Surrogate-model predictions for materials that may not exist (not calculations).

crystal, symmetry, system, method, remark, result
"AlGaAs2(100) [zincblende (110)]/CuInO2(01-12) heterostructure, coincidence cell 2", -, -, ML-r2SCAN+rVV10 with HSE06 band edges, -, valence-band edge of the film above that of the substrate 0.80 eV
Mn2RuGe, P4/mmm, -, ML-DFT (r2SCAN), -, shear modulus μ 74 GPa
Cu2SiSe3, "Cc, #9", "Cr substituting for Cu, optimal growth conditions for forming the defect", ML-r2SCAN with HSE06 band edges, further charges may be stable, E_form (EF at midgap) 1.65 eV
β-Al1.5In0.25Ga0.25O3/β-Al0.75In0.5Ga0.75O3 on β-Al0.25In0.25Ga1.5O3(001), -, -, an ML model of a dielectric-dependent hybrid+SOC, this method failed a lab check, conduction-band edge of the second layer above that of the first layer -0.76 eV
amorphous Ge31As14S55, -, -, ML-r2SCAN+D3, a learned potential made the glass, energy of formation -0.19 eV atom⁻¹
ZrS2 monolayer in contact with ZrSiSe, -, -, ML-r2SCAN+rVV10, -, work of separation without relaxation 0.26 J/m2
Ra2O(MoO4), P21/c, -, ML-hybrid DFT (HSE06), -, estimated bandgap 4.01 eV
Ra2S3(110) surface, "I41md, #109", -, ML-r2SCAN+rVV10, -, ionisation energy 4.10 eV
ScSi(010)/Pb2O3(100), -, -, ML-r2SCAN+rVV10, this method failed a lab check, work of separation per unit area 2.85 J/m2
Ba3SrLi8As8, "I4/mmm, #139", temperature: 300, ML-DFT (r2SCAN), -, "directionally averaged lattice thermal conductivity κl at 300 K for a monoisotopic composition (Peierls–Boltzmann equation, r2SCAN) 1.88 W/mK"
interface between Gd5Si3 and GaAs(001), -, -, ML-r2SCAN with HSE06 band edges, this method failed a lab check; 4f levels left out, Ec − EF at the interface 0.30 eV
trigonal SiO2(01-11)/Rb2ZnCl4(001) heterostructure, -, -, ML-r2SCAN+rVV10 with HSE06 band edges, -, valence-band edge of the film above that of the substrate -1.39 eV
amorphous Ti94Zr6 oxynitride with 59% N, -, -, ML-r2SCAN+rVV10, a learned potential made the glass, density (d) 4.33 g/cm^3
CdGaPS, "R3m, #160", Li substituting for Cd, ML-r2SCAN with HSE06 band edges, further charges may be stable, acceptor ionization energy (−/0) 0.28 eV
V3Sc on a SiO2 substrate, -, -, ML-DFT (r2SCAN), a learned potential made the glass, ideal work of separation with unrelaxed surfaces 3.10 J/m2
Hf, "P63/mmc, #194", silicon dissolved at low concentration, ML-DFT (r2SCAN), -, solution enthalpy referenced to the pure solute element -0.59 eV